These calculated values have been blurred a little, so none is exact

- ferroelectric orthorhombic HfO2, N on O's site next to Ti on Hf's site: approximate HSE06 position of the +3/+1 level above the VBM 2.01 eV